stack of two NiI$_{2}$ monolayers
functional: ML-r2SCAN+rVV10
remark: this method failed a lab check
work of separation: 0.228 J/m²

stack of two TiOSe monolayers
functional: ML-r2SCAN+rVV10
remark: this method failed a lab check
work of separation: 0.317 J/m²

stack of two AuCsCl$_{4}$ monolayers
functional: ML-r2SCAN+rVV10
remark: this method failed a lab check
work of separation: 0.218 J/m²

stack of two Nb$_{2}$AgS$_{4}$ monolayers
functional: ML-r2SCAN+rVV10
remark: this method failed a lab check
work of separation: 0.406 J/m²

bilayer SiP
functional: ML-r2SCAN+rVV10
remark: this method failed a lab check
work of separation: 0.255 J/m²

stack of two HfTe$_{2}$ monolayers
functional: ML-r2SCAN+rVV10
remark: this method failed a lab check
work of separation: 0.310 J/m²

stack of two SnTe$_{2}$S$_{6}$ monolayers
functional: ML-r2SCAN+rVV10
remark: this method failed a lab check
work of separation: 0.270 J/m²

stack of two V$_{3}$IrTe$_{8}$ monolayers
functional: ML-r2SCAN+rVV10
remark: this method failed a lab check
work of separation: 0.384 J/m²

bilayer PdNCl
functional: ML-r2SCAN+rVV10
remark: this method failed a lab check
work of separation: 0.275 J/m²

bilayer Sr2CuO2Br2
functional: ML-r2SCAN+rVV10
remark: this method failed a lab check
work of separation: 0.297 J/m²

stack of two Nb$_{2}$Se$_{3}$ monolayers
functional: ML-r2SCAN+rVV10
remark: this method failed a lab check
work of separation: 0.373 J/m²

stack of two MgS monolayers
functional: ML-r2SCAN+rVV10
remark: this method failed a lab check
work of separation: 0.290 J/m²

stack of two Nb$_{2}$SiTe$_{4}$ monolayers
functional: ML-r2SCAN+rVV10
remark: this method failed a lab check
work of separation: 0.327 J/m²

stack of two Pb$_{3}$As$_{2}$Te$_{6}$ monolayers
functional: ML-r2SCAN+rVV10
remark: this method failed a lab check
work of separation: 0.349 J/m²

stack of two TcTe$_{2}$ monolayers
functional: ML-r2SCAN+rVV10
remark: this method failed a lab check
work of separation: 0.329 J/m²

stack of two Zr$_{2}$SbSe$_{2}$ monolayers
functional: ML-r2SCAN+rVV10
remark: this method failed a lab check
work of separation: 0.372 J/m²

bilayer CrS
functional: ML-r2SCAN+rVV10
remark: this method failed a lab check
work of separation: 0.407 J/m²

stack of two SnI$_{2}$ monolayers
functional: ML-r2SCAN+rVV10
remark: this method failed a lab check
work of separation: 0.186 J/m²

stack of two LuI(OH)$_{2}$ monolayers
functional: ML-r2SCAN+rVV10
remark: this method failed a lab check
work of separation: 0.650 J/m²

stack of two RhTeCl monolayers
functional: ML-r2SCAN+rVV10
remark: this method failed a lab check
work of separation: 0.290 J/m²

stack of two MnCl(OH) monolayers
functional: ML-r2SCAN+rVV10
remark: this method failed a lab check
work of separation: 0.413 J/m²

stack of two WAg$_{2}$Se$_{4}$ monolayers
functional: ML-r2SCAN+rVV10
remark: this method failed a lab check
work of separation: 0.280 J/m²

stack of two AgInP$_{2}$Se$_{6}$ monolayers
functional: ML-r2SCAN+rVV10
remark: this method failed a lab check
work of separation: 0.266 J/m²